Estimates for ideal, clean interfaces

Formula; Method; Remark; Work of separation W_sep [J m-2]
tetragonal InGaP2(100) [zincblende (110)]/α-BaCu2Se2(100); surrogate r2SCAN+rVV10; -; 1.03
Fm-3m HgF2(111) on I4/mmm Sr3Ti2O7(001); surrogate r2SCAN+rVV10; -; 0.95
Cmcm ZrSi2(010) on Pnma Pt3Ge2(101); surrogate r2SCAN+rVV10; -; 2.94
interface between Al3Sc(111) and zinc metatitanate (0001); surrogate r2SCAN+rVV10; this method failed a lab check: a work of adhesion's change between two substrates; 1.28
I4/mmm Pt2Si(100) on Fm-3m AgCl(100); surrogate r2SCAN+rVV10; this method failed a lab check: work of separation; 1.26
NaCl-type neodymium antimonide (100)/cubic LaNi2(111); surrogate r2SCAN+rVV10; -; 1.5
interface between titanium aluminide (101) and zinc aluminate (001); surrogate r2SCAN+rVV10; this method failed a lab check: a work of adhesion's change between two substrates; 1.47
monoclinic cobalt monogermanide (100)/hexagonal hafnium(10-10); surrogate r2SCAN+rVV10; -; 4.57
tetragonal zirconium silicon sulfide (001)/orthorhombic Y3TaO7(100); surrogate r2SCAN+rVV10; this method failed a lab check: work of separation; 0.6
P63/mmc PdTe(0001) on P63/mcm Ti5Si3(10-11); surrogate r2SCAN+rVV10; -; 3.56
tetragonal Ta3B2(100)/orthorhombic SrCaGe(101); surrogate r2SCAN+rVV10; this method failed a lab check: work of separation; 2.36
tetragonal molybdenum disilicide (001)/cubic TaIr3(100); surrogate r2SCAN+rVV10; -; 5.33
Tl(0001) on ScPO4(100) (zircon structure); surrogate r2SCAN+rVV10; this method failed a lab check: a work of adhesion's change between two substrates; 0.45
interface between zinc(0001) and Si-terminated titanium silicon carbide (0001); surrogate r2SCAN+rVV10; this method has passed no lab check, and failed one on pairs that react; 1.71
NaCl-type mercury polonide (110)/tetragonal pentatantalum trisilicide (110); surrogate r2SCAN+rVV10; -; 2.84
trigonal Ti3O(0001)/hexagonal beryllium oxide (10-10); surrogate r2SCAN+rVV10; this method failed a lab check: work of separation; 1.98
Fm-3m Pb(110) on Im-3m Nb(100); surrogate r2SCAN+rVV10; -; 2.49
orthorhombic hafnium disilicide (010)/orthorhombic IrGe(011); surrogate r2SCAN+rVV10; -; 3.41
hexagonal tungsten carbide (10-11)/tetragonal barium triselenide (001); surrogate r2SCAN+rVV10; this method failed a lab check: work of separation; 2.51
cubic ruthenium aluminide (111)/cubic strontium fluoride (111); surrogate r2SCAN+rVV10; this method failed a lab check: work of separation; 1.07
cubic yttrium dihydride (111)/tetragonal barium molybdate (101); surrogate r2SCAN+rVV10; this method failed a lab check: work of separation; 0.66
α-W(110)/rhombohedral potassium lanthanum sulfide (10-14); surrogate r2SCAN+rVV10; this method failed a lab check: work of separation; 1.16
corundum-type chromia(01-12)/orthorhombic iron diphosphide (010); surrogate r2SCAN+rVV10; -; 1.67
cubic lanthanum monosulfide (100)/cubic zirconium dodecaboride (100); surrogate r2SCAN+rVV10; -; 2.07